Rough figures, taken from calculations and perturbed at random

| Crystal | System | Functional | Binding energy for E_F pinned at the conduction band's bottom [eV] |
|---|---|---|---|
| corundum (Al2O3) | nearest-neighbour pair of Mg occupying one Al site and the Zn-on-Al substitution | approximate HSE06 | -0.63 |